Surrogate-model predictions

surrogate r²SCAN+rVV10 predicts that P-3m1 MgI2(0001) on Fm-3m NaBr(100) has a work of separation of 0.15 J/m².
surrogate r²SCAN+rVV10 predicts that Fm-3m LaS(100) on Fm-3m RbCl(100) (remark: this method failed a lab check: work of separation) has a work of separation of 0.3 J/m².